A fitted model's guesses for known or invented materials (not calculations).

ML-r2SCAN+rVV10 run on orthorhombic C10H10O2TiMg2S2 (Fdd2) finished: effective mass of electrons = 11.9 m₀
ML-r2SCAN+rVV10 run on trigonal LaY2V2Co4Te9 (P3m1) finished: shear modulus μ = 27.8 GPa
ML-DFT-r2SCAN run on triclinic C5H8N6O (P-1), (H_N + N_H) defect complex, charge: 0 finished: energy cost of swapping two nearby atoms = 0.68 eV
ML-DFT-r2SCAN run on monoclinic Tb2Mg3Ta3In10Pt4 (P21/m) (remark: 4f levels left out) finished: estimated electronic band gap = 0.00 eV
ML-r2SCAN+rVV10 run on triclinic C12H10Cl2YNaO5 (P-1) finished: hole effective mass = 10.2 m₀
ML-DFT-r2SCAN run on Al, Mn at infinite dilution finished: dissolution energy from the elemental solute = -0.61 eV
ML-DFT-r2SCAN run on TiPd5Te (P4/mmm), (001) surface finished: H2O adsorption energy (r2SCAN) = -0.24 eV
ML-r2SCAN+rVV10 run on hexagonal SrY2In6C3 (P63/mmc) finished: estimated electronic band gap = 0.00 eV